Estimated by a model fitted to DFT

## InGaZnO4 in P2/m, Mg at a site normally held by In with a single Be atom replacing Ga as its nearest neighbour, an ordered alloy
estimated HSE06 results
remark: shallow levels aren't counted
transition level for 0/-1 relative to the VBM: 0.73 eV